Estimates, from a fitted model

# ML-estimated coefficient of linear thermal expansion [10⁻⁶/K]; ML-estimated thermal conductivity [W/(m K)]
Zn2W3O8, 6.8 4.8
Dy0.75Lu0.25, 9.6 9
Mn2V2Pb3Se3O16, 13.4 1.1
Cd0.02Fe1.98N0.721C0.159, 17.2 4.9
NaRhF4, 20.2 2.9
LiSb4, 16.6 9
GeN, 9.3 51
IF, 42.1 1.2